Surrogate-model predictions

surrogate r2SCAN+rVV10 run on tetragonal lead titanate (100) grown on orthorhombic strontium stannate (001) finished: ideal work of separation = 1.61 J/m^2
surrogate r2SCAN+rVV10 run on hexagonal vanadium aluminum carbide (0001) grown on hexagonal potassium antimonide (0001) (remark: this method failed a lab check: work of separation) finished: ideal work of separation = 0.82 J/m^2
surrogate r2SCAN+rVV10 run on Pm-3m NbIr3(100) on P4/mmm SrNb4O6(001) finished: ideal work of separation = 1.9 J/m^2
surrogate r2SCAN+rVV10 run on Pnma Ni2Si(101) on R-3m Ca2PI(0001) (remark: this method failed a lab check: work of separation) finished: ideal work of separation = 0.47 J/m^2
surrogate r2SCAN+rVV10 run on P4/nmm LaCuOS(001) on Pa-3 FeS2(100) finished: ideal work of separation = 1.37 J/m^2
surrogate r2SCAN+rVV10 run on P63/mmc Ti(0001) on R-3 BaSnF6(01-12) (remark: this method failed a lab check: work of separation) finished: ideal work of separation = 3.41 J/m^2
surrogate r2SCAN+rVV10 run on Pm-3n Nb3Te(100) on P-4m2 AlInP2(001) [zincblende (100)] (remark: this method failed a lab check: work of separation) finished: ideal work of separation = 2.62 J/m^2
surrogate r2SCAN+rVV10 run on cubic LaRu2(100) grown on orthorhombic calcium orthogermanate (010) (remark: this method failed a lab check: work of separation) finished: ideal work of separation = 1.54 J/m^2
surrogate r2SCAN+rVV10 run on tetragonal MnGa(001) grown on cubic BaMoO3(100) finished: ideal work of separation = 3.4 J/m^2
surrogate r2SCAN+rVV10 run on P6/mmm FeSn(20-21) on R-3c GaF3(01-12) (remark: this method failed a lab check: work of separation) finished: ideal work of separation = 0.57 J/m^2
surrogate r2SCAN+rVV10 run on Fm-3m CoSi2(111) on F-43m BN(110) (remark: this method failed a lab check: work of separation) finished: ideal work of separation = 1.08 J/m^2
surrogate r2SCAN+rVV10 run on P213 CoSi(110) on Fm-3m LiI(110) (remark: this method failed a lab check: work of separation) finished: ideal work of separation = 0.46 J/m^2